Estimates from a network trained on simulations for possibly hypothetical materials (not calculations).

ML-r2SCAN+rVV10 run on cubic BP(100)/cubic AlAs(110) junction finished: interfacial dipole = 0.71 eV
ML-r2SCAN shifted to the HSE06 gap run on Li₄Ba(BO₃)₂ (space group Pnnm, #58) finished: real part of the refractive index for E ∥ c at 589 nm = 1.66